Properties predicted by machine learning for known or invented materials (not first-principles results):

[ML-r²SCAN] MnSi/AlGaN2(10-10) stack: interface energy = 2.76 J/m2